Machine-learning estimates, not calculations

compound  theory  remark  work of separation per unit area [J m⁻²]
P3221 SiO2(10-10) on Pmc21 ScAlN2(010) [wurtzite (10-10)]  ML-r²SCAN+rVV10  -  3.48
indium(001)/xenon(100)  ML-r²SCAN+rVV10  this method failed a lab check: work of separation  0.16
divanadium carbide (110)/A15 tungsten(110)  ML-r²SCAN+rVV10  -  6.91
dinickel silicide (100)/dirhodium phosphide (100)  ML-r²SCAN+rVV10  -  4.69